Calculated results with some random noise added

Compound, Space group, Case, Method, Remark, Result
beta-Si3N4, P63/m, P_Si-H_i pair, approximate HSE06, -, "energy lowering upon pairing, P_Si(+1) + H_i(+1) → P_Si–H_i(+2) -0.57 eV"
monoclinic HfO2, -, S_O-Ta_Hf pair, approximate HSE06, a level of S_O–Ta_Hf may be missing, binding energy of the pair in charge state -1 0.88 eV
fluorite CaF2, -, "complex of a La atom occupying a Ca site and an extra, interstitial H atom", approximate HSE06, -, pair binding energy (La_Ca(+1) + H_i(-1) → La_Ca–H_i(0)) 0.59 eV
4H-SiC, P63mc, O_C-O_i complex, approximate HSE06, -, binding energy (positive if they attract) (Fermi level at the conduction band's bottom) 3.4 eV
monoclinic ZrO2, P21/c, N in place of one O atom paired with a H_i interstitial, approximate HSE06, N_O–H_i(+6) may not be converged, binding energy (positive if they attract) (N_O(+5) + H_i(+1) → N_O–H_i(+6)) -0.71 eV
periclase (MgO), -, nearest-neighbor pair of substitutional N on the O sublattice and a N_O substitution, approximate HSE06, -, binding energy in the neutral charge state 0.47 eV
zinc-blende GaAs, F-43m, Si on the As site beside Be on the Ga site, approximate HSE06, -, neutral complex dissociation energy 0.21 eV
silicon, -, C at an interstitial site immediately neighbouring the Sn-on-Si substitution, approximate HSE06, -, binding energy with the Fermi level at the conduction band's bottom 0.21 eV